Predictions of a model fitted to DFT for possibly hypothetical materials.

Q: What does ML-hybrid DFT (HSE06) give for a (101) slab of monoclinic CaBiS2F [P2_1/c] (from the bulk band edges)?
A: The ionization energy is 5.56 eV.

Task: estimate the ML-hybrid DFT (HSE06) result for a (210) slab of orthorhombic BaSiO3 [Pnma] (from the bulk band edges).
Answer: ionization energy 7.04 eV

Q: What does ML-DFT (r2SCAN) give for a (010) slab of orthorhombic HgBeSe2 [Pna2_1] (from the bulk band edges)?
A: The ionization energy is 5.81 eV.

Q: What does ML-DFT (r2SCAN) give for a (010) slab of monoclinic SrHoBS4 [P2_1/m] (from the bulk band edges) (remark: 4f levels left out)?
A: The ionization energy is 5.97 eV.

Task: estimate the ML-hybrid DFT (HSE06) result for the (001) surface of CuAu2F12 [C2/c] (from the bulk band edges).
Answer: ionization energy 10.95 eV

Q: What does ML-DFT (r2SCAN) give for a (001) slab of orthorhombic Rb5LiNdMgInO7 [Pmm2] (from the bulk band edges) (remark: 4f levels left out)?
A: The ionization energy is 2.27 eV.

Task: estimate the ML-hybrid DFT (HSE06) result for a (010) slab of orthorhombic BaP2O6 [Pmma] (from the bulk band edges).
Answer: ionization energy 9.48 eV

Task: estimate the ML-r²SCAN+U result for a (001) slab of tetragonal CaGeCNO6 [P4mm] (from the bulk band edges).
Answer: ionization energy 7.43 eV

Q: What does ML-hybrid DFT (HSE06) give for a (0001) slab of trigonal K3Ac(BO3)2 [P-3m1] (from the bulk band edges)?
A: The ionization energy is 4.27 eV.

Q: What does ML-hybrid DFT (HSE06) give for the (010) surface of LuF3 [Pnma] (from the bulk band edges)?
A: The ionization energy is 10.70 eV.

Task: estimate the ML-hybrid DFT (HSE06) result for a (10-1) slab of monoclinic NdAcO3 [P2_1/m] (from the bulk band edges) (remark: 4f levels left out).
Answer: ionization energy 5.41 eV

Q: What does ML-DFT (r2SCAN) give for a (101) slab of chalcopyrite BeGeP2 (from the bulk band edges)?
A: The ionization energy is 5.04 eV.

Q: What does ML-r²SCAN+rVV10 give for a (102) slab of orthorhombic Cu2FeSnTe4 [Pmn2_1] (from the bulk band edges)?
A: The ionization energy is 4.87 eV.

Q: What does ML-DFT (r2SCAN) give for the (3-10) surface of Cs2Rb3NaBi6 [P1] (from the bulk band edges)?
A: The ionization energy is 2.71 eV.

Q: What does ML-r²SCAN+rVV10 give for the (100) surface of Rb3Zn2AgBr8 [P-1] (from the bulk band edges)?
A: The ionization energy is 5.91 eV.

Task: estimate the ML-DFT (r2SCAN) result for a (011) slab of triclinic Sr23SnW7MoO48 [P-1] (from the bulk band edges).
Answer: ionization energy 3.03 eV